Estimates, from a fitted model

# ML-estimated Debye temperature [K]; ML-estimated shear modulus G [GPa]
AgBi$_2$ = 131 14.6
DyZrSbO$_6$ = 488 81
SrRhO$_3$ = 412 61
ZnGa$_2$Br$_8$ = 135 6.8
Sr$_{0.94}$Mn$_{0.405}$Ni$_{0.405}$Te$_{1.17}$O$_6$ = 382 45.3
Ca0.1Sr0.9Pd3P = 226 41.0
TiEr2 (Pmn21) = 212 27.9
Se2Br (Pnma) = 141 7.5